Rough figures, taken from calculations and perturbed at random.

Approximate HSE predicts the E_b for neutral pair from neutral constituents (> 0 is attractive) for Al on Hf's site next to Si on Hf's site in monoclinic HfO2 (P21/c) to be 0.38 eV.
For a substitutional B impurity at the Ga site adjacent to a substitutional F impurity at the N site in wurtzite gallium nitride, approximate r²SCAN gives the energy of the lowest-lying structure found with net charge +2 and pair distance 3.74 Å, referenced to the closest pair as 1.38 eV.
With the approximate HSE06 + spin-orbit coupling functional, the CBO (Al0.3125Ga0.6875As0.1875P0.8125 − GaAs0.375P0.625) for the GaAs1−xPx (x = 0.625)/Al0.3125Ga0.6875As0.1875P0.8125 interface on a (001) GaP substrate works out to -0.14 eV.
We consider B in place of Al, Ga or In at the interface of In0.5Al0.5As on In0.5Ga0.5As(001) (1.44×10¹⁴ per cm²), for which the approximate HSE band offset shift (In0.5Al0.5As − In0.5Ga0.5As) is about 0.0 eV.
Checked the approximate r²SCAN activation barrier for 3D migration (upper bound) for interstitial Pt diffusion in tin dioxide (P42/mnm, rutile, charge state +2) and got 1.60 eV.
Question: For monolayer HfS2 on Sb(0001) (remark: this method failed a lab check: a barrier's change between two contacts, against spectra), what is the Schottky barrier height for holes in approximate r2SCAN+rVV10 with HSE06 band edges? Answer: 2.06 eV.
Q: What is the approximate HSE transition level (−/3−) above E_v for a Ga vacancy adjacent to an O vacancy in monoclinic gallium oxide (remark: v_Ga–v_O can rearrange into a lower defect; at or just beyond a band edge in HSE06)? A: about 4.0 eV.
In the case of migration of the Mg_W–V_W pair in tungsten (Im-3m, bcc), the E_b(sol–vac) (attraction positive) from approximate r²SCAN is about 0.17 eV.
The metastable donor level (+/0) below E_c that approximate HSE assigns to a substitutional Sn impurity at the Ga site adjacent to a Zn vacancy in IGZO (P2/m, ordered alloy) is 2.45 eV.
For reference, the approximate r²SCAN migration barrier within the (0 0 1) plane for vanadium migration by the interstitial mechanism in SiC (P63mc, 4H, charge 0, unpaired electrons: 1) (remark: The lowest form's or the saddle's largest moves, in the smaller cell and then in HSE06, add up to over 0.8 Å, so HSE06's value is less sure) is 3.0 eV.
For reference, the approximate HSE VBO (Si0.5Ge0.5 − Si) for the Si0.5Ge0.5-on-Si(111) heterojunction (remark: the alloy is an ordered stand-in) is about 0.45 eV.
